Predictions of a model fitted to DFT for real and hypothetical materials

ML-HSEsol predicts that Sr2ZnAlSi2As5Se (space group P1, No. 1) (remark: without LO-TO splitting) has a top optical phonon of 449 cm⁻¹.

ML-r2SCAN+rVV10 gives TiZnB6O12 (space group Cm, No. 8) a mean electron mass of 13.9 electron masses.